Estimates from a network trained on simulations for possibly hypothetical materials (not simulated directly).

When As2Be2CdO13P2 [Pbca, #61] is calculated with ML-HSE06, the clamped-ion dielectric permittivity ε(∞) is 2.74.